Machine-learning estimates, not calculations

| Crystal | Space group | System | Functional | Migration barrier [eV] |
|---|---|---|---|---|
| silicon carbide (SiC) | P63mc | V_C-mediated S_C diffusion, 4H, +2 charge state | ML-predicted HSE | 4.15 |